Output of a DFT surrogate for known or invented materials

We ran ML-r2SCAN with HSE06 band edges on a vacant Mg site in Mg3NiSi4P8 (space group C2) (remark: further charges may be stable) and found that its transition level ε(0/-1) measured from the VBM is 0.46 eV. When In0.6875Ga0.3125As0.5625Sb0.4375/AlAsSb (Sb fraction 0.875), coherently strained to (001)-oriented InP is calculated with ML-HSE06 with spin–orbit coupling (remark: this method failed a lab check), the CBM of AlAs0.125Sb0.875 relative to In0.6875Ga0.3125As0.5625Sb0.4375 is 0.72 eV. We ran ML-r2SCAN meta-GGA on the Au–Ge antisite pair in Ca6Au5Ge (space group Cmmm) (charge: 0) and found that its formation energy of a close antisite pair is -0.11 eV. We ran ML-r2SCAN+rVV10 on Ru in dilute solid solution in bismuth (Bi) (space group R-3m) and found that its dissolution energy from the elemental solute is 2.42 eV. We ran ML-HSE06 hybrid DFT on the Cu2ZrNiO5 (11-1) surface (space group C2/m) (from the bulk band edges) and found that its E_vac − E_VBM is 6.33 eV. We ran ML-r2SCAN+rVV10 with HSE06 band edges on H in an interstitial position in Cu2ZnSiTe4 (space group I-42m) (defect formation energy minimized over growth conditions) (remark: further charges may be stable) and found that its defect formation energy E^f for a mid-gap Fermi level is 1.60 eV. We ran ML-r2SCAN with HSE06 band edges on Se on K's site in KH4C2PO6 (space group P21) (in the growth that favours it most) (remark: further charges may be stable) and found that its defect formation energy E^f for a mid-gap Fermi level is 2.40 eV. When 1L HfS2/Ti2CCl2 is calculated with ML-r2SCAN+rVV10 with HSE06 band edges (remark: this method failed a lab check), the ΦBn is 0.25 eV.